| Crystal | Space group | Method | Mean electron mass [m_e] |
|---|---|---|---|
| Si17C19 | R-3m | ML-r²SCAN | 0.4 |